ML-r2SCAN predicts that Y5Mg9In3N14 (space group P2_1/m) has an ε_s of 24.6. ML-r2SCAN+rVV10 gives As30Se23Si35Te12 glass (remark: a learned potential made the glass) an E of 28.4 GPa. ML-r2SCAN gives RbCoGe2O6 (space group P-31m) (temperature: 300) an isotopically pure average lattice thermal conductivity at 300 K (r2SCAN, BTE) of 13.0 W/(m·K). ML-r2SCAN predicts that the (121) facet of Th4O5 (space group I4/m) has a work function Φ of 2.47 eV. ML-r2SCAN+rVV10 predicts that Ba2BiZnS5 (space group Cmce) has an ω_p of 1.65 eV. ML-r2SCAN gives ScNi2/GaN (0001) an interfacial energy of 0.29 J/m^2. ML-r2SCAN predicts that LaY7N8 (space group Fm-3m) has an ε_∞ (r2SCAN) of 9.6. ML-r2SCAN predicts that amorphous Sn50Zn33Co17 oxide (remark: a learned potential made the glass) has a total dielectric constant (electronic + ionic) of 14.5. ML-HSE06 predicts that Ni38TeO40 (space group Cm) has a high-frequency dielectric constant of 5.23. ML-r2SCAN predicts that the (10-11) surface of TiVGeN (space group P-3m1) has an E_surf of 1.70 J/m^2. ML-r2SCAN gives the (10-2) facet of Nd2OP2 (space group P2_1/c) (from the bulk band edges) (remark: 4f levels left out) an ionisation energy of 3.94 eV. ML-r2SCAN gives Ti6Si2C (space group P-62m) an electron-phonon resistivity at 300 K of 23.7 μΩ cm. ML-r2SCAN with HSE06 band edges predicts that the Na(Ga) defect in NaGaS2 (space group I-42d) (remark: further charges may be stable) has an ε(0/−) − E_v of 1.21 eV. ML-r2SCAN predicts that YAg2SbS4 (space group P2/m) has a high-frequency dielectric constant of 11.8. ML-r2SCAN+rVV10 with HSE06 band edges gives cubic NaI (100)/tetragonal LaCuOSe (100) a valence-band edge of NaI above that of LaCuOSe of -1.61 eV. ML-HSE06 predicts that amorphous Sr53Si34Sc13 oxynitride with 14% N (remark: a learned potential made the glass) has an estimated bandgap with tail states of 3.97 eV. ML-r2SCAN+rVV10 gives Fm-3m Ca(100) on I4/mmm Sr3Ti2O7(001) (remark: this method failed a lab check) an ideal work of separation of 1.37 J/m^2. ML-rev-vdW-DF2 predicts that SrAgRhF8 (space group P-1) has an enthalpy of formation of -2.15 eV per atom. ML-r2SCAN predicts that MgO-SiO2-Ta2O5 glass (31.7 mol% SiO2 and 9.3 mol% Ta2O5, balance MgO) (remark: a learned potential made the glass) has a formation energy E_f of -2.94 eV per atom. ML-r2SCAN+rVV10 gives Mn12As3PTe6 (space group Cm) a shear modulus of 18.1 GPa. ML-r2SCAN gives the (10-10) surface of SrIrO3 (space group P63/mmc) a H adsorption energy (r2SCAN) of -1.16 eV. ML-r2SCAN gives Ga0.52Y0.25Al0.23O1.5 glass (remark: a learned potential made the glass) a formation energy E_f of -2.82 eV per atom. an ML model of a dielectric-dependent hybrid+SOC gives the β-Al0.75In0.5Ga0.75O3/β-Al0.25In0.5Ga1.25O3 heterojunction, coherently strained to (010)-oriented β-AlGaO3 (remark: this method failed a lab check) a valence-band edge of β-Al0.75In0.5Ga0.75O3 above that of β-Al0.25In0.5Ga1.25O3 of -0.10 eV. ML-r2SCAN predicts that the (001) facet of FeZn2 (space group Fddd) has an E_surf of 1.36 J/m^2. ML-r2SCAN predicts that Rb4Nb2Ti8O23 (space group P-1) has a hole mass of 12.5 m0. ML-r2SCAN gives Hf2Zr3Ti20C25 (space group I4) an electron-phonon resistivity at 300 K of 14.3 μΩ cm. ML-r2SCAN+D3 predicts that amorphous Ge52Si14Te34 (remark: a learned potential made the glass) has a formation energy E_f of 0.05 eV per atom. ML-r2SCAN predicts that the (001) facet of K4TeAt2 (space group I4/mmm) has an E_surf of 0.11 J/m^2. ML-r2SCAN predicts that Ca2Y2Al4Cu9Si2Ir (space group Pm) has an enthalpy of formation of -0.44 eV per atom. ML-r2SCAN+rVV10 predicts that cubic Tm (111) covered by rhombohedral Bi2Se3 (0001), coincidence cell 2 (remark: this method failed a lab check) has an ideal work of separation of 2.83 J/m^2. ML-r2SCAN+rVV10 predicts that the (010) facet of SrLaAu2As2 (space group Pnnm) has an E_surf of 1.07 J/m^2. ML-r2SCAN predicts that the neutral V(Ru) defect in RuGa3 (space group P6_3/mmc) (Ru-rich limit) has an energy of formation of 1.95 eV.